ML-r2SCAN meta-GGA gives a-Al2O3 with a largely disordered BeW metal gate, with 2 O/nm² at the interface (remark: a learned potential made the glass; this method failed a lab check) an effective workfunction Φ_eff of 4.19 eV.
ML-r2SCAN meta-GGA predicts that Ru and Ti on each other's sites in Cu1 Ru3 Ti4 [Pmmm] (charge: 0) has an energy required to interchange two atoms on nearby lattice sites of 1.70 eV.
ML-r2SCAN meta-GGA gives Ra4Co3O10 [P21/c] a shear modulus μ of 38.9 GPa.
ML-r2SCAN+U+rVV10 predicts that Cl6 Fe2 Ni1 [C2/m] has an electron effective mass m* of 7.8 m₀.
ML-HSE06 hybrid DFT predicts that O8 Pb1 Zr3 [I-43m] has an estimated energy gap of 3.53 eV.
ML-r2SCAN meta-GGA gives Cs2 O4 Rb2 Ti1 [P-1] (temperature: 300) a r2SCAN-BTE orientationally averaged lattice thermal conductivity at 300 K in the isotopically pure limit of 0.56 W/(m·K).
ML-HSE06 + SOC predicts that In0.875Ga0.125As0.875Sb0.125/In0.8125Ga0.1875As0.1875P0.8125 on InP(001) (remark: this method failed a lab check) has a conduction band offset E_c(In0.8125Ga0.1875As0.1875P0.8125) − E_c(In0.875Ga0.125As0.875Sb0.125) of 0.39 eV.
ML-r2SCAN with HSE06 band edges predicts that a substitutional bromine impurity at the oxygen site in O8 V2 W1 [Cm] (remark: further charges may be stable) has a trap level E_t − E_v (0/+) of 2.28 eV.
ML-r2SCAN+rVV10 with HSE06 band edges gives Im-3m Cs(110) on P4/nmm SrTiN2(001) (remark: this method failed a lab check) an E_c − E_F at the interface of 0.32 eV.
ML-HSE06 + SOC gives In0.625Ga0.375As/In0.0625Al0.5625Ga0.375As0.4375Sb0.5625 on AlAs(110) (remark: this method failed a lab check) a conduction band offset E_c(In0.0625Al0.5625Ga0.375As0.4375Sb0.5625) − E_c(In0.625Ga0.375As) of 0.52 eV.
ML-r2SCAN meta-GGA gives a-HfSiO4 with a crystalline Nb3Pd metal gate, with 2 O/nm² at the interface (remark: a learned potential made the glass; this method failed a lab check) an effective workfunction Φ_eff of 4.20 eV.
ML-HSE06 + SOC predicts that a GaAs/Ga0.125Al0.875N heterostructure, strained to GaN (10−10) (remark: this method failed a lab check) has a valence band offset E_v(GaAs) − E_v(Al0.875Ga0.125N) of 1.60 eV.
ML-r2SCAN with HSE06 band edges gives Al on Zn's site in Ag2ZnIn2S5 [Cm] (remark: further charges may be stable) a trap level E_t − E_v (0/+) of 1.20 eV.
ML-PBE0 gives NdAsWO6 [Pna21] a static dielectric constant ε_0 of 13.4.
ML-r2SCAN+D3 predicts that non-crystalline SiSbTeSe (atomic ratio Si:Sb:Te:Se = 6:12:71:11) (remark: a learned potential made the glass) has an estimated bandgap without tail states of 0.97 eV.
ML-r2SCAN+rVV10 gives C10H10BCl2F4U [Pmmn] a formation energy per atom of -0.80 eV atom⁻¹.
ML-r2SCAN+rVV10 with HSE06 band edges gives SrTe(100) with a PtSn2(111) overlayer (remark: this method failed a lab check) an E_c − E_F at the interface of 1.11 eV.
ML-r2SCAN meta-GGA predicts that a Bi1 Hf2 Nb1(102) slab [P4/mmm] has a surface energy σ of 1.31 J m-2.
ML-r2SCAN+rVV10 gives F6 K2 Si1 [P-3m1] a formation energy per atom of -3.47 eV atom⁻¹.
ML-HSE06 hybrid DFT predicts that SrZnGe [P63/mmc] has an estimated energy gap of 0.00 eV.
ML-r2SCAN+rVV10 predicts that Au2 O1 Se1 [Cm] has an incompressibility of 42.6 GPa.
ML-HSE06 + SOC gives AlAs/In0.5625Al0.4375P on In0.875Al0.125As(001) (remark: this method failed a lab check) a valence band offset E_v(AlAs) − E_v(In0.5625Al0.4375P) of 0.14 eV.
ML-r2SCAN with HSE06 band edges predicts that Al on Be's site in La3BeAlO7 [P63] (in the growth that favours it most) (remark: further charges may be stable) has a ΔH_f (E_F = E_VBM + E_g/2) of -1.31 eV.
ML-r2SCAN meta-GGA gives amorphous Nb0.51La0.49O2.01 (remark: a learned potential made the glass) a static relative permittivity ε_r of 22.8.
ML-r2SCAN meta-GGA predicts that Au3 Ir2 Ni4 Pd6 Pt12 [I-42m] has a formation energy per atom of -0.02 eV atom⁻¹.
ML-r2SCAN+rVV10 gives Bi1 Br6 K3 [P21/c] a valence-band hole effective mass of 6.7 m₀.
ML-HSE06 hybrid DFT gives interstitial Li in Cd4OS3 [Pmn21] (remark: further charges may be stable) a trap level E_t − E_v (0/+) of 1.75 eV.
ML-r2SCAN+rVV10 gives I4/mmm ZrAl3(001) on Cmc21 MoP2(111), fit 2 (remark: this method failed a lab check) an interfacial work of separation of 2.82 J m-2.
ML-r2SCAN with HSE06 band edges predicts that the Nb5Si3–6H-SiC(0001) interface (remark: this method failed a lab check) has an E_c − E_F at the interface of 1.03 eV.
ML-DD-RSH-CAM predicts that B on O's site in C6H4N4O3Pd [P21/c] (remark: further charges may be stable) has a trap level E_t − E_v (-/0) of 2.87 eV.
ML-r2SCAN+rVV10 gives C12H12P6O2 [Cc] an estimated energy gap of 3.37 eV.
ML-HSE06 hybrid DFT gives Ca1 O4 Rh1 Ru1 [Imma] an estimated energy gap of 1.67 eV.